# Properties predicted by machine learning for possibly hypothetical materials (not calculations)

ML-DFT (r2SCAN) run on SnO(SeO4) in C2/c (remark: without LO-TO splitting) finished: highest zone-center phonon frequency = 965 cm-1